Output of a DFT surrogate for possibly hypothetical materials (not calculations)

[ML-DFT (r2SCAN)] C10H9N3O2 (P2_1/c), at 300 K: lattice thermal conductivity without isotope scattering = 1.66 W m⁻¹ K⁻¹
[ML-DFT (r2SCAN)] PtSe2 (R-3m), temperature: 300: isotropic average of the lattice thermal conductivity tensor at 300 K without isotopic disorder (phonon Boltzmann equation, r2SCAN meta-GGA) = 45 W m⁻¹ K⁻¹
[ML-DFT (r2SCAN)] Mg2RbCsH6 (P6_3/mmc), at 300 K: lattice thermal conductivity without isotope scattering = 4.4 W m⁻¹ K⁻¹
[ML-DFT (r2SCAN)] CsLaF4 (Pnma), temperature: 300: isotropic average of the lattice thermal conductivity tensor at 300 K without isotopic disorder (phonon Boltzmann equation, r2SCAN meta-GGA) = 1.65 W m⁻¹ K⁻¹
[ML-r2SCAN+rVV10] SnHfSrS5 (P2_1): isotropic average of the lattice thermal conductivity tensor at 300 K without isotopic disorder (phonon Boltzmann equation, r2SCAN meta-GGA) = 1.57 W m⁻¹ K⁻¹
[ML-r2SCAN+rVV10] Li2Se (C2/m): isotropic average of the lattice thermal conductivity tensor at 300 K without isotopic disorder (phonon Boltzmann equation, r2SCAN meta-GGA) = 3.9 W m⁻¹ K⁻¹
[ML-DFT (r2SCAN)] RbBaTiTaO6 (P63/mmc): isotropic average of the lattice thermal conductivity tensor at 300 K without isotopic disorder (phonon Boltzmann equation, r2SCAN meta-GGA) = 3.8 W m⁻¹ K⁻¹
[ML-DFT (r2SCAN)] HfInAuO5 (C2/c), temperature: 300: isotropic average of the lattice thermal conductivity tensor at 300 K without isotopic disorder (phonon Boltzmann equation, r2SCAN meta-GGA) = 4.9 W m⁻¹ K⁻¹
[ML-DFT (r2SCAN)] Y4NbSb3O16 (P2/c), at 300 K: lattice thermal conductivity without isotope scattering = 3.6 W m⁻¹ K⁻¹
[ML-DFT (r2SCAN)] TlGe3NbO9 (P-6c2), at 300 K: lattice thermal conductivity without isotope scattering = 0.94 W m⁻¹ K⁻¹
[ML-DFT (r2SCAN)] Be3MgS4 (I-42m), temperature: 300: isotropic average of the lattice thermal conductivity tensor at 300 K without isotopic disorder (phonon Boltzmann equation, r2SCAN meta-GGA) = 33 W m⁻¹ K⁻¹
[ML-r2SCAN+rVV10] ScInCaTe4 (I-4), at 300 K: lattice thermal conductivity without isotope scattering = 0.58 W m⁻¹ K⁻¹
[ML-r2SCAN+U] Y2La2SrO7 (P-1), at 300 K: lattice thermal conductivity without isotope scattering = 2.52 W m⁻¹ K⁻¹
[ML-DFT (r2SCAN)] AcCd2KF8 (P4/nmm), at 300 K: lattice thermal conductivity without isotope scattering = 2.05 W m⁻¹ K⁻¹
[ML-r2SCAN+rVV10] CsTbZnSe3 (Cmcm), at 300 K: lattice thermal conductivity without isotope scattering = 1.56 W m⁻¹ K⁻¹
[ML-r2SCAN+rVV10] Ge2Te3 (C2/c): isotropic average of the lattice thermal conductivity tensor at 300 K without isotopic disorder (phonon Boltzmann equation, r2SCAN meta-GGA) = 0.58 W m⁻¹ K⁻¹